All values below are estimates from a machine-learned model of what the named method would give, not calculations or measurements. Some random noise has been added.

When the first-neighbour pair formed by the ruthenium adatom and the phosphorus-on-Se substitution in single-layer WSe2 is treated with surrogate HSE, the neutral-pair binding energy (positive when the pair is more stable than its separate neutral parts) is 2.4 eV.
We report the surrogate r²SCAN+rVV10 film-substrate work of separation (including relaxation, with the impurity remaining on the surface where it is more stable) for a layer of In(101) on a substrate of RuO2(110) with fluorine at a dose of 9.2e14 cm^-2 sandwiched between them (remark: this method has passed no lab check, and failed one on pairs that react) as 2.0 J m⁻².
The surrogate HSE value of the binding energy (cost of moving the two defects far apart, all species neutral) for germanium at a site normally held by W immediately neighbouring the Nb_W substitutional defect in single-layer WSe2 is 1.1 eV.
The incremental binding energy (separate cluster and interstitial minus the combined complex, all neutral) for one silver atom in an interstitial position attached to a vacancy whose nearest neighbours include four Te in Ge (germanium), according to surrogate HSE, is 1.18 eV.
For the Na_i defect attached to a vacancy decorated with two Zn on adjacent substitutional sites in diamond cubic Si, we find the surrogate HSE trap binding energy (last interstitial only, all species neutral, positive if trapped) to be 2.7 eV.
Within surrogate r²SCAN, the relaxed adhesion energy (work per area to split the interface, minimized over which surface keeps the impurity) for the Ir(001)/β-gallia-type Al2O3(100) junction incorporating a sheet density of 6.1e14 nitrogen atoms per cm² (remark: not checked against measurements) comes to 0.23 J m⁻².
Result for TiAl(101) on ZrO2-terminated BaZrO3(001) with 6.3 atoms/nm² of sulfur where the two meet (remark: not checked against measurements), surrogate r²SCAN level, relaxed work of adhesion: about 0.44 J m⁻².
The surrogate r²SCAN+rVV10 value of the work of separation (relaxed, with the impurity staying on whichever surface gives the lower energy) for the La(001)/YF3(010) stack with nitrogen at 8.4 atoms per nm² between the layers (remark: this method failed a lab check: a work of adhesion's change between two substrates) is about 1.20 J m⁻².
Result for gallium on the Ge sublattice at the interface of NiSi on Ge(111) (remark: an idealized interface), surrogate r²SCAN level, best-site segregation energy: about -0.5 eV.
The interfacial dopant segregation energy for tellurium on a host lattice site at the interface between GdSi2 and Si(110) (remark: an idealized interface), according to surrogate r²SCAN, is -2.7 eV.
Note on Ag on Si's site next to interstitial Zn in ZrSiO4 (I41/amd): binding energy of the complex for neutral defects (positive means attraction) with surrogate HSE is 6.58 eV.
The entry for Fe(110) deposited over 4.2 atoms of fluorine per square nanometre on RuSi(110) (remark: not checked against measurements) records the surrogate r²SCAN relaxed work of separation (cost per unit area of detaching the film, with the impurity on the more favourable face) as 2.03 J m⁻².
Surrogate r²SCAN+rVV10 | Al(111) in contact with B-terminated AlB2(0001) across an interface containing 8.6 atoms/nm² of carbon (remark: this method has passed no lab check, and failed one on pairs that react) | relaxed separation work | about 1.51 J m⁻²
